Surrogate-model predictions

Task: estimate the surrogate r2SCAN result for S atom at an interstitial site in the +1 charge state in SiC (3C).
Answer: rate-limiting migration barrier 1.85 eV